Neural-network predictions for materials that may not exist.

ML-r2SCAN run on solid solution of gallium in copper at a temperature of 700 K finished: ΔG_seg (bulk → GB) = -0.2 eV
ML-PBEsol run on Al2AuCr in Pmmn finished: E_form = -0.2 eV/atom
ML-r2SCAN+rVV10 with HSE06 band edges run on Cu3Au(111) bonded to Y2Si2O7(110) finished: ΦBn = 2.7 eV
ML-r2SCAN+rVV10 run on Ga3MgNd in I4mm finished: incompressibility = 69 GPa
ML-r2SCAN with HSE06's shift run on amorphous Zn10S64Se26 (remark: a learned potential made the glass; this method failed a lab check) finished: estimated Tauc gap energy ET = 1.9 eV
ML-r2SCAN+rVV10 run on non-crystalline SiO2-TiO2-CaO (27 mol% TiO2 and 17 mol% CaO, balance SiO2) (remark: a learned potential made the glass) finished: modulus of elasticity = 71 GPa
ML-r2SCAN with HSE06 band edges run on Ca3Ga2N4 in C2/c, Li_Ca center (remark: further charges may be stable) finished: E(0/-) - E_VBM = 0.2 eV
ML-HSE06 run on F4GeSr in P4/nmm finished: electronic part of the relative permittivity (εel) = 2.6
ML-r2SCAN+rVV10 run on Cs2Ge2O6Zr (02-21) surface in R-3m finished: surface energy = 1.0 J m-2
ML-r2SCAN run on In12MgSr3 in P4/mmm finished: estimated energy band gap = 0.0 eV
ML-HSE06 run on CoGeO6V2 in R3m finished: estimated energy band gap = 2.2 eV
ML-HSE06 + SOC run on Ga0.1875In0.8125P/Al0.3125Ga0.6875P0.625Sb0.375 grown on GaAs(001) (remark: this method failed a lab check) finished: valence-band edge of In0.8125Ga0.1875P above that of Al0.3125Ga0.6875P0.625Sb0.375 = -0.5 eV
ML-r2SCAN run on InCu3Si24 in P63/mmc, Cu and Si on each other's sites, charge: 0 finished: defect formation energy E_form of a closely spaced antisite pair = 1.2 eV
ML-HSE06 run on As2GaO8Sc in I-4m2 finished: electronic part of the relative permittivity (εel) = 3.6
ML-r2SCAN run on LaLu15O16Se8 (1 3 -1) surface in Cm finished: surface energy = 0.8 J m-2
ML-r2SCAN run on Ta3Re on amorphous HfO2 with 4.5 O/nm² between them (remark: a learned potential made the glass) finished: work of separation with slabs frozen at the interface geometry = 3.5 J m-2